Surrogate-model predictions

formula & system & method & remark & result \\
\hline
3C-SiC & Sr–Si defect pair (Sr(Si)–Si(i)) & ML-HSE06 & shallow levels aren't counted & (+1/0) level relative to the valence band maximum 0.72 eV \\
GaSb & As–Ga defect pair (As(Sb)–Ga(Sb)) & surrogate HSE06 & - & E_bind for neutral pair from neutral constituents (energy released on pairing) 0.15 eV \\